Estimates for ideal, clean interfaces

ML-r2SCAN+rVV10 predicts that a film of WC(10-10) (P-6m2) on TiIr3(100) (Pm-3m) has a work of separation of 5.7 J/m².